# Properties predicted by machine learning for materials that may not exist (not first-principles results)

Within ML-r²SCAN+rVV10, TlAgBi2Se4 (P-3m1) is found to have a conduction-band effective mass of 0.196 m_e.
Within ML-r2SCAN, CaMg4Zr2Fe2Pd9 (P-6m2) is found to have a plasma frequency ω_p of 3.08 eV.
amorphous Sn52In42Al6 oxide was studied in ML-r2SCAN (remark: a learned potential made the glass), where its static relative permittivity ε_r equals 15.1.
Within ML-r2SCAN, Be3Zn3GaAsS6 (P1) is found to have a predicted energy band gap of 2.93 eV.
BaIr deposited on a-ZrO2 was studied in ML-r2SCAN (remark: a learned potential made the glass), where its unrelaxed work of separation equals 2.28 J m-2.
amorphous P12Sb27Se61 was studied in ML-r²SCAN with HSE06's shift (remark: a learned potential made the glass; this method failed a lab check), where its predicted Tauc bandgap E_g equals 1.42 eV.
Rh3In deposited on a-Al2O3 was studied in ML-r2SCAN (remark: a learned potential made the glass; this method failed a lab check), where its effective metal work function equals 4.45 eV.
the (112) Fe3Rh surface (P4/mmm) was studied in ML-r2SCAN, where its surface energy equals 2.56 J m-2.
Within ML-HSE06, on the structure from r²SCAN, BeSn(PO4)2 (P1) is found to have a HSE06 electronic dielectric constant of 2.73.
Within ML-r2SCAN, Na2Sc3Te6 (C2/m) is found to have an intrinsic resistivity at 300 K of 62 uOhm cm.
Within ML-r²SCANh, ordered NaMg0.5Cd0.5P (P2/m) is found to have a predicted energy band gap of 1.89 eV.
Sr5InAl5 (P-6m2) was studied in ML-r2SCAN, where its E_f equals -0.33 eV atom⁻¹.
Within an ML model of a dielectric-dependent hybrid+SOC, the CaTiO3/KTaO3 heterojunction on SrGeO3(001) (remark: this method failed a lab check) is found to have a conduction band offset (KTaO3 relative to CaTiO3) of -0.38 eV.
Within ML-r²SCAN with HSE06 band edges, Eu on top of AlGaN2 (0001) (remark: this method failed a lab check) is found to have a Schottky barrier to the conduction band of 0.67 eV.
Within ML-r2SCAN, Cd2FeCu2AgSe6 (I-42d) is found to have a shear modulus of 12.8 GPa.
Within ML-r2SCAN, TaSi on amorphous HfSiO4 (remark: a learned potential made the glass; this method failed a lab check) is found to have an effective metal work function of 4.34 eV.
Cr hopping between interstitial positions in CrZn3P4 (P1) (path: the easiest) was studied in ML-r²SCAN on a learned potential's paths, where its barrier height for migration equals 1.01 eV.
Nb2Rh3Ti (I422) was studied in ML-r2SCAN, where its predicted energy band gap equals 0.00 eV.
LiPrPtO4 (P422) was studied in ML-r2SCAN (remark: 4f levels left out), where its predicted energy band gap equals 2.20 eV.
a monoclinic TiS3 (001)/cubic InP (111)A heterostructure, coincidence cell 4 was studied in ML-r²SCAN+rVV10 with HSE06 band edges, where its valence band offset (TiS3 relative to InP) equals -0.49 eV.
a solid solution of magnesium in aluminum at a temperature of 900 K was studied in ML-r2SCAN, where its free energy of solute segregation to grain boundaries equals -0.31 eV.
Within ML-r²SCAN+rVV10, Hf3Ag8Rh3 (Pn-3) is found to have a shear modulus of 45.8 GPa.
Within ML-r2SCAN, amorphous Ga0.78Sn0.09W0.1Y0.03O1.695 (remark: a learned potential made the glass) is found to have a static relative permittivity ε_r of 11.8.
C24H10Cl4N2 (P-42m) was studied in ML-r²SCAN+rVV10, where its E_f equals 0.07 eV atom⁻¹.